ML estimates for possibly hypothetical materials

ML-HSE06+SOC gives the Ga₀.₅Al₀.₅As/Al₀.₄₃₇₅Ga₀.₅₆₂₅As₀.₆₂₅Sb₀.₃₇₅ heterojunction on a (001) GaAs₀.₆₁P₀.₃₉ substrate (remark: this method failed a lab check) a valence band offset (Al₀.₅Ga₀.₅As relative to Al₀.₄₃₇₅Ga₀.₅₆₂₅As₀.₆₂₅Sb₀.₃₇₅) of -0.68 eV.
ML-r2SCAN gives an Os₃Pt/a-HfSiO₄ gate stack (remark: a learned potential made the glass) an unrelaxed work of separation of 0.94 J m-2.
ML-r2SCAN gives RhCo₆Ga₅ (Cmmm) a Drude plasma frequency of 3.38 eV.
ML-r2SCAN predicts that Sc₂AgP₄Ga₃ (P4̄m2) has a Drude plasma frequency of 3.31 eV.
ML-r²SCAN+rVV10 gives CaSb₂Te₄ (R3̄m) a hole effective mass mp* of 0.41 mₑ.
ML-r²SCAN+rVV10, quasi-harmonic to first order gives KZnGe₄Te₄As₂ (P3̄1m) a mean linear thermal expansion coefficient at 300 K from r2SCAN of 14.4 10⁻⁶/K.
ML-r2SCAN gives Cr₂Co₃Ni₂Pt₉ (Pm3̄m) an intrinsic resistivity at 300 K of 13.9 μΩ cm.
ML-r²SCAN+U predicts that ErFe₃(BiO₃)₄ (R32) has a hole effective mass mp* of 2.82 mₑ.
ML-r2SCAN predicts that Ca₃(BO₃)₂ (Pnnm) (temperature: 300) has a lattice contribution to the thermal conductivity at 300 K (directional average, single isotope per element, r2SCAN + BTE) of 5.6 W/(m·K).
ML-HSE06 gives Sr2GaTaO6 (Fm-3m) a predicted bandgap of 5.72 eV.
ML-r2SCAN gives MoNi₃(213) (I4/mmm) a workfunction of 4.72 eV.
ML-r2SCAN predicts that SnSi(PO₄)₂ (C2/m) has a static relative permittivity of 20.8.
ML-r2SCAN predicts that a dilute Ag impurity in Ga (I4₁/amd) has a ΔH_sol (elemental solute reference) of 0.37 eV.
ML-r2SCAN predicts that La₄Cu₁₆Ge₄TeP₇ (P2₁/m) has a bulk modulus B of 106 GPa.
ML-r2SCAN gives F-terminated diamond(110) contacted by TaNi₂Ga an interface energy of -3.10 J m-2.
ML-r²SCAN with hybrid band edges gives the a-Pr₀.₆Sc₀.₄O₁.₅/gallium nitride heterojunction (remark: a learned potential made the glass; this method failed a lab check; 4f levels left out) an electron injection barrier of 1.59 eV.
ML-HSE06 predicts that B4PtO7 (C2/m) has a high-frequency dielectric constant of 3.56.
ML-r²SCAN+rVV10 predicts that the vanadium disulfide/1L molybdenum ditelluride junction has an unrelaxed work of separation W_sep of 0.35 J m-2.
ML-r²SCAN on a learned potential's paths gives interstitial Mg (Mgᵢ) diffusion in LaMg₉In₃ (C2/m) (path: the easiest) a migration energy of 0.18 eV.
ML-r²SCAN+rVV10 gives a-Sn₀.₅₂Zn₀.₂₇Al₀.₁₃Ga₀.₀₈O₁.₆₂₅ (remark: a learned potential made the glass) a ΔE_form of -1.91 eV atom⁻¹.
ML-r²SCAN+rVV10 predicts that Cu₂Ag₃Sn₂Se₈ (C2/m) has an E_f of -0.22 eV atom⁻¹.
ML-r2SCAN gives a neutral O vacancy (V_O) in Cu₂WOsO₈ (P1̄) (O-rich chemical potentials) an energy of formation of 2.01 eV.
ML-r²SCAN with HSE06 band edges predicts that Zn on the Be site (Zn_Be) in Zn₃BeTe₄ (I4̄2m) (growth conditions most conducive to defect formation) (remark: further charges may be stable) has a formation energy ΔEf with the Fermi level at the center of the bandgap of -0.01 eV.
ML-HSE06+SOC predicts that the AlP₀.₁₂₅As₀.₈₇₅/Ga₀.₉₃₇₅Al₀.₀₆₂₅As heterojunction on a (001) In₀.₅Al₀.₅As substrate (remark: this method failed a lab check) has a valence band offset (AlAs₀.₈₇₅P₀.₁₂₅ relative to Al₀.₀₆₂₅Ga₀.₉₃₇₅As) of -0.56 eV.
ML-r²SCAN+rVV10 gives hexagonal ruthenium(101̄1) covered by H-phase Ti₂AlN(0001) (remark: this method failed a lab check) a work of interfacial separation of 6.29 J m-2.
ML-r2SCAN predicts that Rb₂Bi₃ (Immm) has a bulk modulus B of 20.2 GPa.
an ML model of a dielectric-dependent hybrid+SOC gives the lanthanum scandate/Pb₀.₅Ca₀.₅SnO₃ heterojunction on a (001) BaSn₀.₂₅Ti₀.₇₅O₃ substrate (remark: this method failed a lab check) a conduction band offset (Ca₀.₅Pb₀.₅SnO₃ relative to LaScO₃) of -2.18 eV.
ML-r2SCAN predicts that V₅Mn₇ (C2/m) has a shear modulus of 77 GPa.
ML-r²SCAN with HSE06 band edges gives interstitial H (Hᵢ) in BaAl₂O₄ (P6₃) (growth conditions most conducive to defect formation) (remark: further charges may be stable) a formation energy ΔEf with the Fermi level at the center of the bandgap of 1.00 eV.
ML-r2SCAN predicts that YGaNi₂ (C2) has an E_f of -0.54 eV atom⁻¹.
ML-r2SCAN gives a-Mo₆Si₇₁Zr₂₃ (remark: a learned potential made the glass; the modulus is about 15% above a fully relaxed glass's) an E-modulus of 130 GPa.
ML-r²SCAN with HSE06 band edges gives a Li atom occupying a Cd lattice site (Li_Cd) in Cd₂(SO₄)(OH)₂ (C2/c) (remark: further charges may be stable) an acceptor ionization energy (0/-1) of 1.65 eV.